Surrogate-model predictions for materials that may not exist (not first-principles results):

* (01-18) SrAg2(ZrO3)2 surface in R-3, No. 148: ML-r2SCAN tensile surface stress averaged over directions 0.80 N/m
* (110) Pt3Ga surface in Pm-3m, No. 221: ML-r2SCAN tensile surface stress averaged over directions 1.60 N/m
* (001) Ca2PdO2F2 surface in I4/mmm, No. 139: ML-r2SCAN tensile surface stress averaged over directions 1.08 N/m
* Ca3PN in Pnma, (100) surface: ML-r2SCAN tensile surface stress averaged over directions 0.92 N/m
* (210) HfSb surface in P213, No. 198: ML-r2SCAN tensile surface stress averaged over directions 1.76 N/m
* PrSbSe in P4/nmm, (001) surface: ML-r2SCAN tensile surface stress averaged over directions 1.76 N/m
* (0001) SrRu2O8 surface in R-3, No. 148: ML-r2SCAN tensile surface stress averaged over directions 0.07 N/m
* Cd2BeO3 in Imm2, (010) surface: ML-r2SCAN tensile surface stress averaged over directions -0.08 N/m
* (001) InAlTe3 surface in Cc, No. 9: ML-r2SCAN+rVV10 tensile surface stress averaged over directions 0.14 N/m
* (100) MnFeGe2 surface in Amm2, No. 38: ML-r2SCAN tensile surface stress averaged over directions 1.00 N/m
* (110) Co2ZrGe surface in Fm-3m, No. 225: ML-r2SCAN tensile surface stress averaged over directions 3.56 N/m
* (1-10) C16H24MgN2O8 surface in P-1, No. 2: ML-r2SCAN+rVV10 tensile surface stress averaged over directions 0.14 N/m
* (105) LiYF4 surface in I41/a, No. 88: ML-r2SCAN tensile surface stress averaged over directions 0.60 N/m
* (112) PtCu2Zn5 surface in I4/mmm, No. 139: ML-r2SCAN tensile surface stress averaged over directions 3.05 N/m
* (20-1) MgNb2O6 surface in C2/m, No. 12: ML-r2SCAN tensile surface stress averaged over directions 1.24 N/m
* (101) Ba4Ca6MgZnC surface in Immm, No. 71: ML-r2SCAN tensile surface stress averaged over directions 0.24 N/m
* (211) RuN surface in Immm, No. 71: ML-r2SCAN tensile surface stress averaged over directions 1.58 N/m
* (0001) MoRh3 surface in P63/mmc, No. 194: ML-r2SCAN tensile surface stress averaged over directions 3.38 N/m
* (102) ScNiAu2 surface in P4/mmm, No. 123: ML-r2SCAN tensile surface stress averaged over directions 2.33 N/m
* Mn12SiPd5 in Pnnm, (010) surface: ML-r2SCAN tensile surface stress averaged over directions 1.00 N/m
* Th2Si in I4/mcm, (100) surface: ML-r2SCAN tensile surface stress averaged over directions 1.31 N/m
* (001) LaCu2In2 surface in P4/nmm, No. 129: ML-r2SCAN+rVV10 tensile surface stress averaged over directions 0.54 N/m
* (10-10) ZrPd3In2 surface in P-3m1, No. 164: ML-r2SCAN tensile surface stress averaged over directions 1.75 N/m
* SrAgScS3 in P21/m, (10-1) surface: ML-r2SCAN tensile surface stress averaged over directions 0.60 N/m